{"compound": "ZrN (100) contact to monolayer InSe", "method": "ML-r2SCAN+rVV10 with HSE06 band edges", "remark": "this method failed a lab check", "electron Schottky barrier [eV]": 0.26}
{"compound": "lanthanum niobium sulfide LaNbS3", "space_group": "P21/c", "method": "ML-r2SCANh", "remark": "without LO-TO splitting", "highest optical phonon frequency at Γ [cm^-1]": 391}
{"compound": "manganese(II) pyroarsenate (Mn2As2O7)", "space_group": "C2/c", "system": "manganese antisite on the arsenic site, optimal growth conditions for forming the defect", "method": "ML-r2SCAN with HSE06 band edges", "remark": "further charges may be stable", "formation energy with the Fermi level at midgap [eV]": 1.65}
{"compound": "tantalum molybdenum oxide Ta2Mo2O11", "space_group": "P-1", "system": "(0 1 0) surface", "method": "ML-r2SCAN+U", "valence band maximum below the vacuum level [eV]": 8.27}